a-SiAlOxNy (Si:Al = 93:7, O:N = 93:7) | an ML model of a learned potential | density: 2.29 g/cm3
a-Si0.44Mg0.28Y0.15Ti0.13O1.645 | an ML model of a learned potential | density: 3.17 g/cm3
a-Ga0.09Si0.18As0.17Te0.22Se0.34 | an ML model of a learned potential | density: 4.13 g/cm3
a-Si0.47La0.46Ti0.07O1.77 | an ML model of a learned potential | density: 4.44 g/cm3
amorphous Sb18Ga11Ge40S31 | an ML model of a learned potential | density: 4.50 g/cm3
a-MgSiOxNy (Mg:Si = 54:46, O:N = 60:40) | an ML model of a learned potential | density: 2.83 g/cm3
a-Ge0.04Sb0.22Se0.53S0.21 | an ML model of a learned potential | density: 4.43 g/cm3
amorphous Sb29Ge16Se55 | an ML model of a learned potential | density: 4.94 g/cm3